Properties predicted by machine learning for materials that may not exist:

With ML-r2SCAN, we obtain for the (0 1 0) surface of Nb$_{2}$WO$_{8}$ (space group Cm, no. 8) (from the bulk band edges) an ionization potential of 7.53 eV.

With ML-r2SCAN, we obtain for amorphous germanium titanium lanthanum oxide (Ti/(Ge+Ti+La) = 0.34, La/(Ge+Ti+La) = 0.13) (remark: a learned potential made the glass) a formation energy E$_{f}$ of -2.61 eV per atom.